# Surrogate-model predictions for real and hypothetical materials (not simulated directly)

We ran ML-DFT-r2SCAN on a (100)-oriented cubic Cd12Zn3SrTe16 surface (I-43m) and found that its surface energy σ is 0.36 J/m2.